Estimates for ideal, clean interfaces

crystal; functional; remark; ideal work of separation [J/m2]
LiC(101) covered by NiSi₂(110); ML-predicted r2SCAN+rVV10; this method failed a lab check: work of separation; 0.37
Te(101̄0) covered by CuAlS₂(101); ML-predicted r2SCAN+rVV10; -; 0.44
V(100) covered by YPt₃(100); ML-predicted r2SCAN+rVV10; -; 6.53
Mo(100) covered by Ti₂N(110); ML-predicted r2SCAN+rVV10; -; 4.43
TmTl(110) covered by Ga(111); ML-predicted r2SCAN+rVV10; -; 1.94
CrO₂(101) covered by TiGe₂(010); ML-predicted r2SCAN+rVV10; -; 2.49
Rh(100) covered by Y₃Ge₄(001); ML-predicted r2SCAN+rVV10; -; 4.02
Ta(100) covered by HfRu(110); ML-predicted r2SCAN+rVV10; -; 4.22